Estimated by a model fitted to DFT

1. monoclinic hafnium(IV) oxide, In(i) diffusion, q = +1: surrogate r2SCAN meta-GGA migration barrier 2.17 eV